Properties predicted by machine learning for materials that may not exist (not simulated directly):

We ran ML-r2SCAN on a-La2O3-Al2O3-SiO2 (molar ratio 56.6:20.4:23) (remark: a learned potential made the glass) and found that its predicted bandgap energy with band tails included is 4.15 eV.

We ran ML-r²SCAN+D3 on a-Se42Sb29S20Si9 (remark: a learned potential made the glass) and found that its predicted band gap (tail states excluded) is 1.80 eV.

When a-Se89Si6Sb5 is calculated with ML-r²SCAN+D3 (remark: a learned potential made the glass), the predicted band gap (tail states excluded) is 1.57 eV.

We ran ML-r2SCAN on a-Si0.53Ti0.4La0.07O1.61N0.24 (remark: a learned potential made the glass) and found that its predicted bandgap energy with band tails included is 2.40 eV.

When a-Te69As21Se10 is calculated with ML-r²SCAN+D3 (remark: a learned potential made the glass), the predicted band gap (tail states excluded) is 0.96 eV.

When amorphous Sb93Y7 oxynitride with 34% N is calculated with ML-HSE06 (remark: a learned potential made the glass), the predicted bandgap energy with band tails included is 2.58 eV.

When a-SiO2-SrO-Al2O3 (molar ratio 50.6:34.5:14.9) is calculated with ML-HSE06 (remark: a learned potential made the glass), the predicted bandgap energy with band tails included is 5.38 eV.

When a-MgO-SiO2-TiO2 (molar ratio 76:18:6) is calculated with ML-HSE06 (remark: a learned potential made the glass), the predicted bandgap energy with band tails included is 4.71 eV.

We ran ML-r²SCAN+D3 on a-Se56As25Te13Si6 (remark: a learned potential made the glass) and found that its predicted band gap (tail states excluded) is 1.57 eV.

When a-Al2O3-SiO2-Ta2O5 (molar ratio 59.7:31.9:8.4) is calculated with ML-HSE06 (remark: a learned potential made the glass), the predicted bandgap energy with band tails included is 5.25 eV.

When amorphous Si71Mg29 oxynitride with 9% N is calculated with ML-r2SCAN (remark: a learned potential made the glass), the predicted bandgap energy with band tails included is 3.83 eV.

We ran ML-r²SCAN+D3 on a-Se72Ge16As12 (remark: a learned potential made the glass) and found that its predicted band gap (tail states excluded) is 1.77 eV.